ML-r²SCAN+rVV10 gives Zr0.38Hf0.3Ta0.19Si0.13Ox glass (remark: a learned potential made the glass) a density ρ of 6.73 g/cm³. an ML model of the study of adsorption in HSE06 (starting from r²SCAN's structures) gives a (0 1 0)-oriented surface of Ni3Re2Si (Cmmm) a ΔE_ads(HCOO) at the HSE06 level of -1.55 eV. ML-HSE06 hybrid DFT gives Al0.5Mg0.31Si0.19Ox glass (remark: a learned potential made the glass) an estimated band gap including tail states of 5.12 eV. ML-r²SCAN+rVV10 predicts that BiIn4 (C2/m) has a formation enthalpy of 0.04 eV per atom. ML-r²SCAN, quasi-harmonic to first order predicts that Ba5O7 (C2/m) has a mean linear thermal expansion coefficient at 300 K from r2SCAN of 18.5 ppm/K. ML-HSE06 hybrid DFT gives substitutional indium in Ge (P63/mmc) (remark: further charges may be stable) a (0/-) charge transition level above the VBM of 0.01 eV. ML-r2SCAN meta-GGA gives Sc3Ag deposited on a-ZrO2 (remark: a learned potential made the glass) an unrelaxed work of separation of 4.62 J/m^2. ML-r²SCAN+rVV10 predicts that tetragonal TiAlN2(001) [rock salt (100)] deposited on cubic Ge(110) (remark: this method failed a lab check) has a work of separation of 1.74 J/m^2. ML-r2SCAN meta-GGA gives the (10-10) surface of Sc3SnN2 (P63/mmc) a ΔE_OH* (r2SCAN) of -1.86 eV. an ML model of a learned potential gives amorphous Ta51S40Y9 oxynitride with 8% N a density ρ of 5.20 g/cm³. ML-r²SCAN+rVV10 gives P63/mmc Ti(0001) on Pm-3m TmTl(110), fit 3 (remark: this method failed a lab check) a work of separation of 2.88 J/m^2. ML-HSE06 hybrid DFT gives CrBiO3 (P21/c) an electronic dielectric constant of 6.21.